ML-r2SCAN meta-GGA predicts that Pb2TeS (R-3m) (remark: without LO-TO splitting) has a highest zone-center phonon frequency of 162 cm-1.
ML-r2SCAN+U predicts that KDyCu₆O₈ (Pm3̄, no. 200) (remark: without LO-TO splitting) has a highest zone-center phonon frequency of 606 cm-1.
ML-r2SCAN+U gives Tl6V9Co3O26 (Pm) (remark: without LO-TO splitting) a highest zone-center phonon frequency of 929 cm-1.
ML-r2SCAN+rVV10 gives PbFCl-type GdOCl (remark: without LO-TO splitting) a highest zone-center phonon frequency of 513 cm-1.
ML-r2SCAN+rVV10 predicts that NaHoSe₂ (R3̄m, no. 166) (remark: without LO-TO splitting) has a highest zone-center phonon frequency of 197 cm-1.
ML-r2SCAN+rVV10 gives Cs₆AlAs₃ (P2₁/m, no. 11) (remark: without LO-TO splitting) a highest zone-center phonon frequency of 358 cm-1.
ML-r2SCAN+U+rVV10 predicts that LiMg2Al2VO8 (Imm2) (remark: without LO-TO splitting) has a highest zone-center phonon frequency of 838 cm-1.
ML-r2SCAN+rVV10 predicts that KLi₂Al₃AsP₃ (Imm2, no. 44) (remark: without LO-TO splitting) has a highest zone-center phonon frequency of 472 cm-1.